# Properties predicted by machine learning for materials that may not exist (not calculations)

Calculations on CuBa2Si2O7 (space group P-421m) with ML-r2SCAN meta-GGA yield a Debye temperature of the mean phonon frequency of 761 K.

With ML-r2SCAN meta-GGA, we obtain for Ir3Ni22Zn14Nb7Np2 (space group P4/mmm) a lowest plasma frequency of 1.31 eV.